Q: What does ML-r2SCAN+rVV10 give for monolayer PdSe2 on Pd(110)?
A: The unrelaxed work of separation W_sep is 1.90 J m-2.